Properties predicted by machine learning for possibly hypothetical materials (not simulated directly)

- Ba<sub>4</sub>VNbO<sub>8</sub> in P2<sub>1</sub>/c: ML-r2SCAN total (electronic + ionic) dielectric constant 23.7
- Zn<sub>2</sub>P<sub>2</sub>O<sub>7</sub> in C2/c: ML-r²SCANh total (electronic + ionic) dielectric constant 8.0
- GeTa<sub>2</sub>O<sub>6</sub> in Cc: ML-r²SCANh total (electronic + ionic) dielectric constant 33.3
- CdInPS in P3m1: ML-r²SCAN and r²SCAN+rVV10 total (electronic + ionic) dielectric constant 10.5